LaScO$_{3}$/BaTiO$_{3}$ heterojunction (substrate: BiGaO$_{3}$(001)) | an ML model of a dielectric-dependent hybrid with spin–orbit coupling (remark: this method failed a lab check) | valence-band offset (LaScO$_{3}$ minus BaTiO$_{3}$) -0.2 eV
Tb5Ta2Nb3Ni10O30 (space group P-1) | ML-r2SCAN+U | effective hole mass 6 m_0
Mo (110) on a B-type pentoxide-structured Ta$_{2}$O$_{5}$ (110) substrate | ML-r2SCAN+rVV10 with HSE06 band edges | electron Schottky barrier 1.0 eV
a-Si$_{0.83}$Ta$_{0.17}$O$_{x}$ | an ML model of a learned potential | mass density ρ$_{m}$ 3.0 g/cm³
monoclinic BaBr$_{2}$·2H$_{2}$O (space group C2/c) | ML-r2SCAN+rVV10 | shear modulus μ 11 GPa
amorphous silicon boron oxynitride (Si$_{0.96}$B$_{0.04}$O$_{1.205}$N$_{0.517}$) | ML-r2SCAN (remark: a learned potential made the glass) | zero-frequency dielectric constant 5.0
orthorhombic InY$_{3}$Te$_{6}$ (space group Cmc2$_{1}$) | ML-r2SCAN+rVV10 | electron effective mass 0.6 m_0
triclinic C$_{6}$H$_{26}$N$_{4}$O$_{10}$S$_{2}$ (space group P$\bar{1}$) | ML-r2SCAN+rVV10 | shear modulus μ 10 GPa
Hf4TaAlMoSe6S6 (space group I4/m) | ML-r2SCAN+rVV10 | bulk modulus 48 GPa
tetragonal TaMnAu$_{2}$S$_{4}$ (space group P$\bar{4}$2m) | ML-r2SCAN | E$_{form}$ -0.6 eV per atom
monoclinic TaON (space group P2$_{1}$/c), $\mathrm{V_{O}}$ defect | ML-DD-RSH-CAM (remark: further charges may be stable) | charge-state transition level (+1/0) referenced to the VBM 2.8 eV
orthorhombic ordered SrAlSi$_{1.75}$Ge$_{0.25}$Rh (space group Pmmm) | ML-r2SCAN | bulk modulus 94 GPa
monoclinic PbGa$_{2}$S$_{5}$ (space group Pc) | ML-r2SCAN+rVV10 | predicted energy gap 1.5 eV
monoclinic Ca$_{5}$GeS$_{6}$ (space group C2/m) | ML-HSE06 | predicted energy gap 3.2 eV
RbLiSe4 (space group Cm) | ML-r2SCAN+rVV10 | electron effective mass 0.4 m_0
ZrMg2 (space group I4/mcm), (110) surface | ML-r2SCAN | workfunction 3.7 eV
amorphous Al60Si23Hf17 oxynitride with 50% N | ML-r2SCAN+rVV10 (remark: a learned potential made the glass) | material density 4.5 g/cm³
tetragonal TcTe (space group I4$_{1}$/amd), (001) facet | ML-r2SCAN | workfunction 4.4 eV
Al$_{0.125}$Ga$_{0.875}$N/Mg$_{0.0625}$Cd$_{0.1875}$Zn$_{0.75}$O heterojunction (substrate: GaN(10$\bar{1}$0)) | ML-HSE06 with spin–orbit coupling (remark: this method failed a lab check) | valence-band offset (Al$_{0.125}$Ga$_{0.875}$N minus Mg$_{0.0625}$Cd$_{0.1875}$Zn$_{0.75}$O) -0.2 eV
ScAs (100)/Na (110) interface | ML-r2SCAN+rVV10 (remark: this method failed a lab check) | ideal work of separation 0.8 J m-2
Co(0001) on Ga-ended Ti2GaC(0001) (211 MAX structure) | ML-r2SCAN+rVV10 (remark: this method failed a lab check) | ideal work of separation 3.7 J m-2
monoclinic Rh$_{2}$PdBi$_{2}$YLa$_{4}$ (space group Cm), (31$\bar{1}$) facet | ML-RPBE | OOH adsorption energy using the revised PBE functional of Hammer, Hansen and Nørskov 1.8 eV
tetragonal Sn$_{2}$Ni$_{2}$La (space group P4/nmm), (001) facet | ML-r2SCAN | workfunction 3.4 eV
orthorhombic Co$_{3}$Ni$_{4}$Sc$_{2}$ (space group Cmce), (041) facet | ML-r2SCAN | workfunction 4.0 eV